# Estimates from a network trained on simulations for known or invented materials

1. La3Sb5Se2S9 (space group C2/m): ML-HSE06 predicted band-gap energy 1.0 eV
2. Cu3Mn3Te2O16 (space group Cm): ML-HSE06 predicted band-gap energy 0.9 eV
3. Ca2La4CuRe5O28 (space group I-43d), at 300 kelvin: ML-r2SCAN monoisotopic lattice thermal conductivity 1.0 W/m-K
4. calcium pyrovanadate (Ca2V2O7) (space group P-1): ML-r2SCAN mean linear CTE at 300 K 11 ppm/K
5. Ag6Ga5Al (space group I4/mmm): ML-r2SCAN bulk modulus B 88 GPa
6. Sr2Mn3(HAsO4)2(AsO4)2 (space group P21/c): ML-r2SCAN+U predicted band-gap energy 2.7 eV
7. Zn2AlO2N (space group Pca21): ML-r2SCAN+rVV10 G-modulus 65 GPa
8. Rb4P4RuN6O5 (space group P21): ML-r2SCAN conduction-band effective mass 10 mₑ
9. HfRh in contact with Ge(100): ML-r2SCAN with HSE06 band edges (remark: this method failed a lab check) n-type Schottky barrier 0.5 eV
10. Na2Si3P3 (space group C2/m), P vacancy, growth conditions giving the lowest defect formation energy: ML-r2SCAN with HSE06 band edges (remark: further charges may be stable) formation energy (EF = Eg/2) 1.9 eV
11. UZr2Se6 (space group P-31m): ML-HSE06 ion-clamped dielectric constant 9
12. HgBeTe2 (space group I-42d), F atom occupying a Te lattice site: ML-r2SCAN+rVV10 with HSE06 band edges (remark: further charges may be stable) (0/+) donor level above the valence band 0.8 eV